C6H7CdCl2NO in P-1 by ML-DFT-HSE06 => estimated band gap 4.29 eV
SrMg<sub>3</sub>Ag<sub>5</sub>O<sub>9</sub> in Pmmn by ML-DFT-HSE06 => estimated band gap 0.00 eV
Cs<sub>2</sub>PdCl<sub>4</sub>F<sub>2</sub> in C2/m by ML-DFT-HSE06 => estimated band gap 2.55 eV
CoIn3Te4 in R-3m by ML-DFT-HSE06 => estimated band gap 0.00 eV
PdRuO<sub>3</sub> in Cmmm by ML-DFT-HSE06 => estimated band gap 0.00 eV
La<sub>4</sub>SnSc<sub>3</sub>Se<sub>8</sub> in R-3m by ML-DFT-HSE06 => estimated band gap 0.00 eV
PAsSe3 in R3m by ML-HSE06+D3 => estimated band gap 0.77 eV
SrLa<sub>2</sub>Th<sub>4</sub>Mn<sub>2</sub>Br<sub>6</sub> in I-42m by ML-DFT-HSE06 => estimated band gap 0.00 eV
Sr<sub>29</sub>Sm<sub>2</sub>O<sub>32</sub> in I4/mmm by ML-DFT-HSE06 (remark: 4f levels left out) => estimated band gap 4.71 eV
AgZn<sub>3</sub>InTe<sub>5</sub> in P2<sub>1</sub> by ML-DD-RSH-CAM with spin-orbit coupling => estimated band gap 1.77 eV
AgZnAl<sub>2</sub>Si<sub>3</sub>HfN<sub>8</sub> in P-4 by ML-DFT-HSE06 => estimated band gap 0.15 eV
Sr<sub>4</sub>Cu<sub>3</sub>In<sub>2</sub>O<sub>4</sub>Mo<sub>4</sub> in Ibam by ML-DFT-HSE06 => estimated band gap 0.00 eV
Sr2As2S5 in Pbam by ML-HSE06+D3 => estimated band gap 1.62 eV
orthorhombic AlAsPdTe3 in Cmcm by ML-DFT-HSE06 => estimated band gap 0.00 eV
PH<sub>12</sub>C<sub>11</sub>IO<sub>4</sub> in P2<sub>1</sub> by ML-DFT-HSE06 => estimated band gap 4.51 eV
CuGeSe<sub>3</sub> in C2/m by ML-DFT-HSE06 => estimated band gap 0.08 eV
Cd16PdTe16 in R3m by ML-DFT-HSE06 => estimated band gap 0.99 eV
ZrSe<sub>4</sub> in P4/mcc by ML-DFT-HSE06 => estimated band gap 0.04 eV
HfTaONS<sub>2</sub> in P2<sub>1</sub> by ML-G0W0 with spin-orbit coupling => estimated band gap 2.67 eV
Ti<sub>2</sub>WO<sub>6</sub> in P-42<sub>1</sub>m by ML-DFT-HSE06 => estimated band gap 0.75 eV
Y<sub>2</sub>Zr<sub>3</sub>BiF<sub>21</sub> in P2<sub>1</sub> by ML-DFT-HSE06 => estimated band gap 7.33 eV
CsLiPbO<sub>6</sub> in P312 by ML-DFT-HSE06 => estimated band gap 2.80 eV
C<sub>11</sub>H<sub>10</sub>N<sub>4</sub> in P-1 by ML-DFT-HSE06 => estimated band gap 3.64 eV
Rh<sub>2</sub>CrSi in I4/mmm by ML-DFT-HSE06 => estimated band gap 0.00 eV